Predictions of a model fitted to DFT for possibly hypothetical materials

ML-r2SCAN+rVV10 with HSE06 band edges run on aluminum thiophosphate [I222, No. 23], C_P (remark: further charges may be stable) finished: acceptor ionization energy (0/-1) = 1.33 eV
ML-r2SCAN with HSE06 band edges run on MgSO₄·H₂O [C2/c, No. 15], C_O (remark: further charges may be stable) finished: acceptor ionization energy (0/-1) = 3.77 eV